Estimates for ideal, clean interfaces

NaRhO2 (10-14) covered by TiW (100) [bcc (100)] was studied in ML-r2SCAN+rVV10 (remark: this method failed a lab check: work of separation), where its ideal work of separation equals 4.41 J/m^2.

Within ML-r2SCAN+rVV10, the W (110)/Li3PO4 (110) interface (remark: this method failed a lab check: a work of adhesion's change between two substrates) is found to have an ideal work of separation of 0.6 J/m^2.

Within ML-r2SCAN+rVV10, Fd-3m HfW2(100) on P21/c Ca3WO6(010) (remark: this method failed a lab check: work of separation) is found to have an ideal work of separation of 2.32 J/m^2.

the NiAl (110)/TaSi2 (11−21) interface was studied in ML-r2SCAN+rVV10 (remark: this method has passed no lab check, and failed one on pairs that react), where its ideal work of separation equals 3.07 J/m^2.